# Neural-network predictions for possibly hypothetical materials (not first-principles results)

We ran ML-r²SCAN+rVV10 on Ia-3 Ho2O3(110) on P63mc AlN(10-10) (remark: this method failed a lab check) and found that its ideal work of separation (W$_{sep}$) is 2.34 J m-2.
When Ir$_{4}$SSb$_{4}$Se$_{3}$ (space group #71) (temp. 300 K) is calculated with ML-DFT-r2SCAN, the k$_{L}$ (no isotope scattering) is 14.7 W/m·K.